ML-r2SCAN predicts that CaLaTa2O3N3(010) (Pm) has a VBM depth below vacuum of 4.55 eV.

ML-r2SCAN+rVV10 with HSE06 band edges gives the Pb (111)/Ca-terminated CaTiO3 (010) (orthorhombic perovskite type) interface a φ_Bn of 1.22 eV.

ML-r2SCAN gives Ir3Pt3Al2 (Pmmm) a Drude plasma frequency of 4.69 eV.

ML-r2SCAN with HSE06 band edges gives the Pd5B2/O-terminated diamond (111) contact (remark: this method failed a lab check) a φ_Bn of 3.35 eV.

ML-r2SCAN+rVV10 gives TlInBrCl (P4mm) an electron effective mass m* of 0.35 m_0.

ML-r2SCANh gives Ba2MgIrO6 (P6_3mc) an optical permittivity ε_opt of 5.10.

ML-r2SCAN+D3 gives amorphous As16Te55Se29 (remark: a learned potential made the glass) a predicted electronic band gap ignoring tail states of 1.04 eV.

ML-r2SCAN+rVV10 predicts that P6/mmm YGa2(0001) on I-42m Cr3S(100) (remark: this method failed a lab check) has an ideal work of separation of 2.80 J/m^2.

an ML model of a learned potential gives amorphous As20Sb14Ge12Te40S14 a specific mass of 5.04 g/cm³.

ML-r2SCAN with HSE06's shift gives amorphous Si0.72B0.19Ca0.09O0.575N0.827 (remark: a learned potential made the glass; this method failed a lab check) a predicted Tauc-plot optical bandgap of 4.90 eV.

ML-r2SCAN gives Nb4B (P4/nbm) an average linear thermal expansion coefficient at 300 K of 6.0 ppm/°C.

ML-r2SCAN with HSE06's shift gives amorphous Hf70Sr18Zr12 oxynitride with 37% N (remark: a learned potential made the glass; this method failed a lab check) a predicted Tauc-plot optical bandgap of 3.45 eV.

ML-r2SCAN predicts that Ru and Ti on each other's sites in TiRuGe (P-62m) (charge: 0) has an energy required to interchange two atoms on nearby lattice sites of 1.55 eV.

ML-r2SCAN with HSE06 band edges gives a Co atom occupying a Zn lattice site in SrZn3TiN4 (I4_1/a) (remark: further charges may be stable) a (0/−) CTL above the VBM of 2.47 eV.

ML-r2SCAN+rVV10 gives amorphous Al47Ti36Co17 oxide (remark: a learned potential made the glass) a modulus of elasticity of 136 GPa.

ML-r2SCAN gives Ge and Hf on each other's sites in SrHf2Ge2 (I4/mmm) (charge: 0) an energy required to interchange two atoms on nearby lattice sites of 3.67 eV.